Approximate values from a learned model (not calculations).

When Cu6Si (No. 176) is calculated with ML-r²SCAN, the E_form is -0.02 eV/atom.

We ran ML-r²SCAN, averaged at 300 K, over all directions on AuFe5Ag6K12Cl36 (No. 12) and found that its direction-averaged hole mass is 1.49 m_0.